# Machine-learning estimates (not calculations)

At the ML-r2SCAN level, Y3NiPd2 (P4/mmm) shows a stiffness matrix element C12 of 68 GPa.
According to ML-r2SCAN, RhTiZn2 (No. 139) has a stiffness matrix element C12 of 137 GPa.
At the ML-r2SCAN level, Au2GeMg (No. 225) shows a stiffness matrix element C12 of 102 GPa.
At the ML-r2SCAN+U level, O6Sr2TiY (No. 12) shows a stiffness matrix element C12 of 78 GPa.
At the ML-r2SCAN level, Hf16O15 (R-3m) shows a stiffness matrix element C12 of 127 GPa.
According to ML-r2SCAN, Au6Cu2Ga (Fmmm) has a stiffness matrix element C12 of 141 GPa.
At the ML-r2SCAN level, Zr5TaRh6 (C2/m) shows a stiffness matrix element C12 of 145 GPa.
At the ML-r2SCAN level, CaZnOS (calcium zinc oxysulfide) (No. 186) shows a stiffness matrix element C12 of 59 GPa.
At the ML-r2SCAN level, MgPt5Rh (No. 123) shows a stiffness matrix element C12 of 177 GPa.
According to ML-r2SCAN, Cs2BaCr2O8 (R-3m) has a stiffness matrix element C12 of 25 GPa.
According to ML-r2SCAN, GeIrMg (No. 15) has a stiffness matrix element C12 of 96 GPa.
At the ML-r2SCAN level, BaO5PtY2 (No. 127) shows a stiffness matrix element C12 of 115 GPa.
According to ML-r2SCAN, Al2C2HfNb3 (No. 156) has a stiffness matrix element C12 of 86 GPa.
At the ML-r2SCAN level, Ni3CoSi2 (R3) shows a stiffness matrix element C12 of 178 GPa.
At the ML-r2SCAN level, Ca2Pd6Sb3 (No. 189) shows a stiffness matrix element C12 of 76 GPa.
According to ML-r2SCAN, Ge4In3Mo2Ru (No. 115) has a stiffness matrix element C12 of 86 GPa.